Machine-learning estimates, not calculations

## zinc-blende GaP [F-43m], Fe on Ga's site next to a vacancy of Ga
estimated HSE06 results
E_bind (positive if bound) for EF at the VBM: 0.4 eV

## β-gallium oxide, vanadium interstitial complexed with a calcium substitutional on gallium
ML-predicted HSE06 results
E_bind (positive if bound) for neutral defects: 3.88 eV

## indium phosphide (InP), (V_P–As_P) defect complex
ML-estimated HSE06 results
E_bind (positive if bound) for As_P× + V_P• → (As_P–V_P)•: 0.19 eV

## α-Al2O3 [R-3c], P on O's site next to Re on Al's site
ML-HSE06 results
E_bind (positive if bound) for P_O••• + Re_Al••• → (P_O–Re_Al)••••••: -1.98 eV

## 2H-tungsten diselenide, (Kᵢ–Mg_W) defect complex
surrogate HSE06 results
E_bind (positive if bound) for Mg_W′′ + Kᵢ• → (Mg_W–Kᵢ)′: 0.99 eV

## baddeleyite (zirconia), (Ta_Zr–Nb_Zr) defect complex
surrogate HSE06 results
E_bind (positive if bound) for Nb_Zr• + Ta_Zr• → (Nb_Zr–Ta_Zr)••: -0.1 eV

## zinc oxide (ZnO), (Znᵢ–V_O) defect complex
estimated HSE06 results
E_bind (positive if bound) for V_O× + Znᵢ•• → (V_O–Znᵢ)••: 0.85 eV

## bixbyite In2O3 [Ia-3], Se on O's site next to Y on In's site
surrogate HSE06 results
E_bind (positive if bound) for Se_O•••••• + Y_In× → (Se_O–Y_In)••••••: 0.08 eV

## rutile tin dioxide [#136], (Ga_Sn–B_Sn) defect complex
ML-predicted HSE06 results
E_bind (positive if bound) for B_Sn• + Ga_Sn× → (B_Sn–Ga_Sn)•: 1.04 eV

## HfSiO4 [I41/amd], Sn on Si's site next to Zn on Si's site
ML-HSE06 results
E_bind (positive if bound) for Sn_Si× + Zn_Si′′ → (Sn_Si–Zn_Si)′′: 0.02 eV

## HfZrO4 [Pc], Fe on Hf's site next to Mn on Zr's site, an ordered alloy
ML-estimated HSE06 results
E_bind (positive if bound) for Fe_Hf× + Mn_Zr• → (Fe_Hf–Mn_Zr)•: 0.23 eV

## 4H-silicon carbide, (Fᵢ–Li_Si) defect complex
ML-predicted HSE06 results
E_bind (positive if bound) for Li_Si′ + Fᵢ′ → (Li_Si–Fᵢ)′′: 1.89 eV

## bromellite (beryllium oxide), (Lu_Be–Br_O) defect complex
ML-estimated HSE06 results
E_bind (positive if bound) for EF at the CBM: 1.59 eV

## gallium nitride (GaN), (Nᵢ–Cd_Ga) defect complex
surrogate HSE06 results
E_bind (positive if bound) for Cd_Ga′ + Nᵢ• → (Cd_Ga–Nᵢ)×: 0.84 eV

## magnesium oxide (MgO), (Niᵢ–Na_Mg) defect complex
ML-predicted HSE06 results
E_bind (positive if bound) for Na_Mg′ + Niᵢ× → (Na_Mg–Niᵢ)′: 0.23 eV

## polar orthorhombic hafnium oxide [#29], (Sc_Hf–Lu_Hf) defect complex
surrogate HSE06 results
E_bind (positive if bound) for Lu_Hf• + Sc_Hf• → (Lu_Hf–Sc_Hf)••: 0.82 eV

## gallium antimonide (GaSb), (Naᵢ–Al_Ga) defect complex
surrogate HSE06 results
E_bind (positive if bound) for Al_Ga× + Naᵢ• → (Al_Ga–Naᵢ)•: 0 eV

## zincblende zinc sulfide [#216], (Zr_Zn–Al_Zn) defect complex
ML-predicted HSE06 results
E_bind (positive if bound) for EF at midgap: -0.73 eV

## α-quartz silica [#154], (P_Si–As_O) defect complex
estimated HSE06 results
E_bind (positive if bound) for As_O• + P_Si• → (As_O–P_Si)••: -0.44 eV

## A-lanthanum oxide, (Oᵢ–Kᵢ) defect complex
surrogate HSE06 results
E_bind (positive if bound) for neutral defects: 2.63 eV

## cadmium telluride (CdTe), (Si_Te–B_Cd) defect complex
surrogate HSE06 results
E_bind (positive if bound) for neutral defects: 0.91 eV

## h-BN [P63/mmc], As on N's site next to interstitial H
ML-estimated HSE06 results
E_bind (positive if bound) for As_N× + Hᵢ× → (As_N–Hᵢ)×: 1.44 eV

## β-silicon nitride, (C_N–B_Si) defect complex
ML-predicted HSE06 results
E_bind (positive if bound) for B_Si× + C_N• → (B_Si–C_N)•: 1.49 eV

## 2H-MoS2 [P63/mmc], Be on Mo's site next to a vacancy of Mo
surrogate HSE06 results
E_bind (positive if bound) for EF at the VBM: 1.84 eV